Q: What does ML-r2SCAN give for Sr8Hf5Si8O34 in C2 (temperature: 300)?
A: The Tr(κ_L)/3 of the isotopically pure material at room temperature (BTE, r2SCAN functional) is 1.64 W/(m·K).